Estimates, from a fitted model

compound | ML-estimated static dielectric constant ε_s
FeBrO: 10
SmErO3: 21
BaTi(GeO3)3: 12
TbFeS3 (Pnma): 22
PbZr0.63Ti0.37O3: 210
Gd2ZrPb3O10: 37
Sr2Hf0.7Ti1.3O6: 100
SmGaO3: 20
RbSbO3 (Pnma): 10
Co3B0.9Sb0.1O5: 11
SrBrI: 9
BaNa2ZrO4: 14
Mg0.1Ni0.9O: 11
SrYbSi2Sc2O2N5: 17
Sr4NdB3O10 (Cm): 11
Na2Nd2TiGeC2O12: 15